Estimates, from a fitted model

For each compound: ML-estimated bulk modulus [GPa]; ML-estimated highest phonon frequency [cm⁻¹]; ML-estimated formation energy [eV per atom]; ML-estimated Debye temperature [K]; ML-estimated thermal conductivity k [W/m·K]
Y₄Sc₂PtSe₁₀ | 68 262 -1.8 251 1.05
KP3 | 14.5 605 -0.31 234 2.57
MnCu₆O₈ | 136 650 -1.0 381 3.27
Cu₀.₈Zn₀.₂O | 116 609 -0.9 354 4.89
Gd₂SiF₂ | 78 383 -2.7 329 2.47
Hg0.4Tl0.6 | 32.2 83.0 -0.03 72.3 20.1
Ta3Sn0.18Ge0.72 | 203 225 -0.23 253 9.1
CsCuI₃ | 13.1 164 -0.9 107 0.415
NaAl₀.₅₅Fe₀.₄₅Si₂O₆ | 100 1131 -2.9 592 3.67
Mo₇N₃ (Pbca, no. 61) | 320 626 -0.25 462 20.6
HfFe₂P₂ | 175 474 -0.9 441 12.9
CuRe0.1W0.9O4 | 130 946 -1.7 370 3.39
Al₀.₇₆₈Si₀.₀₃₂Co₆.₃₂W₀.₈₈ | 210 315 -0.10 455 19.7
Cs3H6N2O | 13.1 2666 -0.64 162 0.81
RhInAu₂ | 162 173 -0.27 223 44.1
NaSrZn₂H₇ (Fd3̄m, no. 227) | 31.3 1639 -0.27 369 1.50
Al₂C₂ | 181 877 -0.17 849 24.3
FeCoRuPt | 217 245 -0.09 333 38.9
La₅C₅O₁₇ | 90 1528 -2.8 404 2.11
Al₀.₁₅LaNi₄.₈₅ | 137 304 -0.27 368 31.4
Sc0.65Pr0.35F0.83O0.15 | 89 475 -3.0 376 2.20
GdSn₅ | 55 162 -0.37 194 19.5
Lu₃Re₂Ge₃ | 129 256 -0.67 271 3.47
Hf0.4Ta0.6C0.97 | 302 653 -0.9 569 38.2